Within ML-r²SCAN, SrSc3As3 (space group P63/mmc) is found to have an E_f of -1.3 eV per atom.
Within ML-HSE06 + SOC, Al0.75Ga0.25As0.4375P0.5625/CdS, coherently strained to (001)-oriented In0.3125Al0.6875P (remark: this method failed a lab check) is found to have an Ec(CdS) - Ec(Al0.75Ga0.25As0.4375P0.5625) of -0.7 eV.
The (111) surface plane of tetragonal CaHfSb (space group P4/nmm) was studied in ML-r²SCAN, where its vacuum work function equals 3.6 eV.
the Si(100)–MoP interface, with segregated Sr was studied in ML-r²SCAN with HSE06 band edges (remark: this method failed a lab check), where its Ec − EF at the interface equals 0.3 eV.